Task: estimate the ML-r²SCAN result for the TiB2/BeTe(001) interface.
Answer: interfacial energy 2.19 J m-2

Task: estimate the ML-r²SCAN result for the Ta5Si3/SiGe(110) interface.
Answer: interfacial energy 1.48 J m-2

Task: estimate the ML-r²SCAN result for Pd2Ge on BeTe(001).
Answer: interfacial energy 1.04 J m-2

Task: estimate the ML-r²SCAN result for the V3Ir/InGaP2(110) interface.
Answer: interfacial energy 0.97 J m-2

Task: estimate the ML-r²SCAN result for the NiSi/AlGaN2(10-10) interface.
Answer: interfacial energy 1.62 J m-2

Q: What does ML-r²SCAN give for YC2 on c-BN(110)?
A: The interfacial energy is 2.78 J m-2.

Q: What does ML-r²SCAN give for the NbB2/Si(001) interface?
A: The interfacial energy is 1.51 J m-2.

Q: What does ML-r²SCAN give for the ScCu/α-Ga2O3(0001) interface?
A: The interfacial energy is -5.41 J m-2.

Task: estimate the ML-r²SCAN result for Mo3Si on AlN(0001).
Answer: interfacial energy 2.63 J m-2

Task: estimate the ML-r²SCAN result for the PdGe/AlN(10-10) interface.
Answer: interfacial energy 2.19 J m-2

Task: estimate the ML-r²SCAN result for the Zr3Au/AlP(001) interface.
Answer: interfacial energy -0.05 J m-2

Q: What does ML-r²SCAN give for the ScB2/Si(001) interface, with B segregated at the interface?
A: The interfacial energy is 1.35 J m-2.

Task: estimate the ML-r²SCAN result for the TiZn2/ZnTe(110) interface.
Answer: interfacial energy 0.89 J m-2

Q: What does ML-r²SCAN give for the LaRh3/Ge(111) interface?
A: The interfacial energy is -0.75 J m-2.

Q: What does ML-r²SCAN give for the In/InP(110) interface?
A: The interfacial energy is 0.37 J m-2.

Q: What does ML-r²SCAN give for the SnP3/Ge(001) interface?
A: The interfacial energy is 0.56 J m-2.